Estimates for ideal, clean interfaces

* P63/mmc Co(10-11) on Pmc21 ScAlN2(110) [wurtzite (10-10)]: estimated r2SCAN+rVV10 (remark: this method failed a lab check: work of separation) ideal work of separation 2.07 J m⁻²
* Hf3AlN(001) on top of strontium chloride (111): estimated r2SCAN+rVV10 (remark: this method failed a lab check: work of separation) ideal work of separation 0.58 J m⁻²
* barium peroxide (001) on top of ruthenium disulfide (100): estimated r2SCAN+rVV10 ideal work of separation 0.71 J m⁻²
* Ni(111) on Si2N2O(010) (sinoite structure): estimated r2SCAN+rVV10 (remark: this method failed its lab check) ideal work of separation 2.46 J m⁻²
* Pmmn RuB2(001) on Pnma Ru2Si(001): estimated r2SCAN+rVV10 ideal work of separation 4.32 J m⁻²
* lanthanum(001) on top of Ga-terminated Ti2GaC(0001) (211 MAX structure): estimated r2SCAN+rVV10 (remark: this method has passed no lab check, and failed one on pairs that react) ideal work of separation 2.42 J m⁻²
* NbRh3(100) on top of scandium dodecaboride (110): estimated r2SCAN+rVV10 ideal work of separation 4.64 J m⁻²
* Im-3m W(111) on Pmn21 Cu2HgSiSe4(010): estimated r2SCAN+rVV10 (remark: this method failed a lab check: work of separation) ideal work of separation 2.64 J m⁻²
* Ibam SiS2(110) on Fddd RuAl2(111): estimated r2SCAN+rVV10 ideal work of separation 0.34 J m⁻²
* I4/mmm In(101) on Pnma K2SO4(100): estimated r2SCAN+rVV10 (remark: this method failed a lab check: work of separation) ideal work of separation 0.23 J m⁻²
* lanthanum niobate (110) on top of Ca2ZnN2(110): estimated r2SCAN+rVV10 ideal work of separation 1.01 J m⁻²
* copper(100) on top of bismuth(01-15): estimated r2SCAN+rVV10 ideal work of separation 1.56 J m⁻²
* Fm-3m BaSe(100) on P63/mmc InGaO3(10-12): estimated r2SCAN+rVV10 ideal work of separation 0.74 J m⁻²
* R-3 MgPSe3(0001) on 6H SiC(0001)B: estimated r2SCAN+rVV10 ideal work of separation 0.68 J m⁻²
* molybdenum phosphide (10-11) on top of ZrPtGe(001): estimated r2SCAN+rVV10 ideal work of separation 3.18 J m⁻²
* silica(101) [I-42d] on top of calcium carbonate (0001): estimated r2SCAN+rVV10 ideal work of separation 2.21 J m⁻²